{"compound": "TiCrLaCaO6", "space_group": "Pc", "method": "ML-r²SCAN+U", "bulk modulus [GPa]": 190}
{"compound": "CrNi7", "space_group": "P4/mmm", "method": "ML-r2SCAN", "formation energy [eV/atom]": 0.04}
{"compound": "thorium dinitride", "space_group": "I4/mmm", "method": "ML-r²SCAN, quasi-harmonic to first order", "mean linear thermal expansion at 300 K by r2SCAN [10⁻⁶/K]": 9.6}
{"compound": "F-43m GaSb(100) on P-3m1 TiS2(0001)", "method": "ML-r²SCAN+rVV10", "remark": "this method failed a lab check", "work of separation [J/m²]": 0.58}
{"compound": "Na2GaF5", "space_group": "Immm", "system": "at 300 K", "method": "ML-r2SCAN", "isotopically pure lattice thermal conductivity [W/(m K)]": 2.45}
{"compound": "a-(ZnO)0.771(In2O3)0.078(SiO2)0.112(Ga2O3)0.039", "method": "ML-r²SCAN+rVV10", "remark": "a learned potential made the glass", "formation energy [eV/atom]": -1.81}
{"compound": "zirconium", "space_group": "Im-3m", "system": "single calcium impurity atom", "method": "ML-r2SCAN", "heat of solution from its element [eV]": 1.08}
{"compound": "Tb0.8Ti0.2O1.6/GaN interface", "method": "ML-r²SCAN with hybrid band edges", "remark": "a learned potential made the glass; this method failed a lab check; 4f levels left out", "electron barrier [eV]": 1.42}
{"compound": "Ag4Fe3Al", "space_group": "I4/mmm", "system": "(103)-oriented surface", "method": "ML-RPBE", "adsorption energy of CO by RPBE [eV]": -1.05}
{"compound": "LaPb3–AlGaN2(000-1) interface", "method": "ML-r²SCAN with HSE06 band edges", "remark": "this method failed a lab check", "electron barrier [eV]": 2.38}
{"compound": "Sn3Mg2O8", "space_group": "C2/m", "system": "(001)-oriented surface", "method": "an ML model of the study of adsorption in HSE06 (starting from r²SCAN's structures)", "adsorption energy of H by HSE06 [eV]": 0.22}
{"compound": "Ag2TiSe3", "space_group": "P21/m", "method": "ML-r²SCAN+rVV10", "bulk modulus [GPa]": 39.1}
{"compound": "SnPt2O6", "space_group": "Pm", "method": "ML-r2SCAN", "formation energy [eV/atom]": -0.98}
{"compound": "CaSrAgGe3", "space_group": "Fmmm", "method": "ML-r2SCAN", "plasma frequency [eV]": 1.83}
{"compound": "W7Zr", "space_group": "F-43m", "system": "(100)-oriented surface", "method": "ML-r²SCAN+rVV10", "work function [eV]": 4.08}
{"compound": "crystalline V3AlN4 on amorphous Al2O3", "method": "ML-r2SCAN", "remark": "a learned potential made the glass; this method failed a lab check", "effective work function [eV]": 3.61}